Estimates, from a fitted model

For each compound: ML-estimated thermal conductivity k [W/(m K)]; ML-estimated bulk modulus K [GPa]
Mg₂Ge₀.₂₃Si₀.₇₇ is 4.04, 55
FeIn2O4 is 7.4, 164
Cs0.06LiY2Na0.94F8 [Cmcm] is 3.16, 71
As1 Mn1 Se3 is 3.41, 32.6
Zr2As3P2 is 7.0, 114
Ca4Lu3ErO10 [Cm] is 1.80, 124
Cd2Ge is 12.1, 59
Cu1 Sb1 Te2 is 3.47, 37.7
InP₀.₃₃Sb₀.₆₇ is 5.5, 55
LaBi₀.₃Te₁.₇ is 5.6, 58
Au1 In1 Pt1 is 37.1, 144
Tl₃SbS₂.₉₁Te₀.₀₉ is 0.369, 20.7
Al4 O16 Sm3 V4 is 4.42, 179
B1 O3 Sb1 Sr3 is 2.27, 51
Zn₀.₉₉₉Pr₀.₀₀₁WO₄ is 2.93, 159
Nd₂Si₀.₉₉Al₀.₅O₃.₅N₅.₀₁ is 2.96, 114
Co5 Sn3 Y1 is 6.4, 124
chalcopyrite BeSiP₂ is 61, 105
Cs1 Gd1 O8 W2 is 2.52, 88
Mg1 Si5 Y6 is 8.2, 79
Bi3 Te6 V1 is 1.03, 35.6
SmAl₀.₉₅Rh₀.₁Ge₀.₉₆ is 6.3, 83
La2Ge2S7 is 1.13, 46.1
YSbCr [F-43m] is 3.64, 73